Approximate values from a learned model for real and hypothetical materials.

Calculations on the ML SnSe2/Os(10-10) interface with ML-r2SCAN+rVV10 yield an ideal work of separation (unrelaxed) of 5.81 J/m². Calculations on monolayer HfSe2 on Ti(10-10) with ML-r2SCAN+rVV10 yield an ideal work of separation (unrelaxed) of 2.50 J/m². Calculations on the ML SnSe2/CuZn(110) interface with ML-r2SCAN+rVV10 yield an ideal work of separation (unrelaxed) of 3.77 J/m². With ML-r2SCAN+rVV10, we obtain for the ML α-In2Se3 (tetrahedral In down)/Au(100) interface an ideal work of separation (unrelaxed) of 0.57 J/m². With ML-r2SCAN+rVV10, we obtain for the ML Sb2Te3/AuIn2(111) interface an ideal work of separation (unrelaxed) of 0.51 J/m². Calculations on the ML WS2/NiSi2(110) interface with ML-r2SCAN+rVV10 yield an ideal work of separation (unrelaxed) of 0.36 J/m². Calculations on the ML PtSe2/PtTe interface with ML-r2SCAN+rVV10 yield an ideal work of separation (unrelaxed) of 0.35 J/m². Calculations on the ML WSi2N4/Au(111) interface with ML-r2SCAN+rVV10 yield an ideal work of separation (unrelaxed) of 0.49 J/m². Calculations on the ML MoSe2/IrO2(110) interface with ML-r2SCAN+rVV10 yield an ideal work of separation (unrelaxed) of 0.51 J/m². Calculations on the ML HfS2/NiSi2(111) interface with ML-r2SCAN+rVV10 yield an ideal work of separation (unrelaxed) of 0.51 J/m². With ML-r2SCAN+rVV10, we obtain for the ML PtTe2/NbN(100) interface an ideal work of separation (unrelaxed) of 1.33 J/m². Calculations on the ML antimonene/Ir(100) interface with ML-r2SCAN+rVV10 yield an ideal work of separation (unrelaxed) of 2.55 J/m². Calculations on monolayer GeS on Rh(100) with ML-r2SCAN+rVV10 yield an ideal work of separation (unrelaxed) of 3.80 J/m². Calculations on the ML BiOBr/Au(100) interface with ML-r2SCAN+rVV10 yield an ideal work of separation (unrelaxed) of 0.41 J/m². With ML-r2SCAN+rVV10, we obtain for the ML BiOBr/VTe2 interface an ideal work of separation (unrelaxed) of 0.23 J/m². Calculations on the ML h-BN/Ti(10-11) interface with ML-r2SCAN+rVV10 yield an ideal work of separation (unrelaxed) of 1.86 J/m². With ML-r2SCAN+rVV10, we obtain for the ML MoTe2/1T-TaS2 interface an ideal work of separation (unrelaxed) of 0.34 J/m². Calculations on the ML HfSe2/TaS2 interface with ML-r2SCAN+rVV10 yield an ideal work of separation (unrelaxed) of 0.26 J/m². Calculations on monolayer GeS on CoSi2(111) with ML-r2SCAN+rVV10 yield an ideal work of separation (unrelaxed) of 1.18 J/m². With ML-r2SCAN+rVV10, we obtain for monolayer h-BN on Ti2CCl2 an ideal work of separation (unrelaxed) of 0.26 J/m². Calculations on the ML SnS2/Cd(10-10) interface with ML-r2SCAN+rVV10 yield an ideal work of separation (unrelaxed) of 0.50 J/m². With ML-r2SCAN+rVV10, we obtain for the ML Sb2Te3/Fe(110) interface an ideal work of separation (unrelaxed) of 2.26 J/m². With ML-r2SCAN+rVV10, we obtain for the ML WSSe (S side down)/Rh(111) interface an ideal work of separation (unrelaxed) of 1.43 J/m². Calculations on monolayer PtSe2 on PdTe2 with ML-r2SCAN+rVV10 yield an ideal work of separation (unrelaxed) of 0.31 J/m². Calculations on monolayer α-In2Se3 (tetrahedral In down) on VSe2 with ML-r2SCAN+rVV10 yield an ideal work of separation (unrelaxed) of 0.24 J/m². Calculations on the ML α-In2Se3 (tetrahedral In down)/IrO2(110) interface with ML-r2SCAN+rVV10 yield an ideal work of separation (unrelaxed) of 1.08 J/m². With ML-r2SCAN+rVV10, we obtain for the ML ZrNCl/VSe2 interface an ideal work of separation (unrelaxed) of 0.24 J/m². With ML-r2SCAN+rVV10, we obtain for the ML SnS/NiSi2(111) interface an ideal work of separation (unrelaxed) of 0.92 J/m². With ML-r2SCAN+rVV10, we obtain for the ML ZrNCl/CoSi2(111) interface an ideal work of separation (unrelaxed) of 0.27 J/m². With ML-r2SCAN+rVV10, we obtain for the ML PbI2/Ru(10-11) interface an ideal work of separation (unrelaxed) of 1.14 J/m². Calculations on monolayer WSSe (S side down) on IrTe2 with ML-r2SCAN+rVV10 yield an ideal work of separation (unrelaxed) of 0.31 J/m². Calculations on the ML SnSe/Pt(111) interface with ML-r2SCAN+rVV10 yield an ideal work of separation (unrelaxed) of 1.91 J/m².